Task: estimate the ML-r2SCAN result for Ti2Mo4Ga3C3 [C2/c].
Answer: ΔH_f -0.43 eV per atom

Q: What does ML-r2SCAN give for Ba3NiCu8 [R-3m]?
A: The ΔH_f is 0.05 eV per atom.